PbTiO₃ (lead titanium oxide) in I4/m, No. 87
functional: ML-r²SCAN
remark: without LO-TO splitting
highest zone-center phonon frequency: 818 cm⁻¹

K2CoO(P2O7) in P3221
functional: ML-r2SCAN+U
remark: without LO-TO splitting
highest zone-center phonon frequency: 1191 cm⁻¹